Crystal & Symmetry & System & Functional & Result \\
\hline
Ba7Rh2In2 & Cmmm & - & ML-r²SCAN & energy of formation including the spin-orbit interaction -0.3 eV atom⁻¹ \\
Sr₂NiPt & P2₁/m & - & ML-r²SCAN & lowest bare plasma energy over all polarisations 1.8 eV \\
RhZr₂Se₄ & C2/c & - & ML-r²SCAN & localized surface plasmon resonance quality factor −ε1/ε2 at 633 nm 0.0 \\
La₃YC₆N₁₂ & R3̄c & temperature: 300 K & ML-r²SCAN & median heat-carrier MFP 17 nm \\
CrNi₆Pt & P6̄m2 & - & ML-r²SCAN & unscreened Drude ħω_p 3.8 eV \\
In3Se2 & Fdd2 & - & ML-r2SCAN+rVV10 & imaginary dielectric function ε2 (interband only) at 1 eV 22 \\
CaLaHOCl₂ & P2₁/c & - & ML-r²SCAN & volume 20 Å3/atom \\
C₂H₂ZnIN₃S & Pbcn & - & ML-r2SCAN+rVV10 & energy spacing of the two uppermost valence bands 0.00 eV \\